Estimates, from a fitted model

# ML-estimated band gap E_g [eV]; ML-estimated thermal conductivity [W/(m K)]; ML-estimated bulk modulus B [GPa]
Cd0.9Mg0.1S, 2.64, 5.0, 60
NdFe2GdS6, 0.79, 1.26, 77
CsSmSe2, 2.89, 1.53, 37
Lu6S0.75Se0.25O12, 4.97, 2.88, 160
CoVBa2O6, 1.44, 2.02, 90
Pr2Sr2GeO7, 4.67, 1.72, 120
C0.96Al0.04N, 4.34, 77, 130
KSnP, 1.06, 2.49, 33
YCsS2, 3.89, 2.26, 46
Na1.92K0.08Si6H4O15, 7.17, 1.89, 42
MgAs2Sn, 1.11, 5.6, 54
ScFeCa3O6, 2.41, 3.82, 140
LiInGe2Se6, 2.25, 1.04, 29
CuAlBr3.4Cl0.6, 4.22, 0.58, 16
Eu3Na2Ge2Te8, 1.24, 0.78, 25
AgTePO7, 1.97, 4.55, 48